{"compound": "P2 S6 Zn1", "space_group": "C2/c, no. 15", "system": "substitutional F impurity at the S site", "method": "ML-r²SCAN with HSE06 band edges", "remark": "further charges may be stable", "transition level above valence band (+1/0) [eV]": 1.37}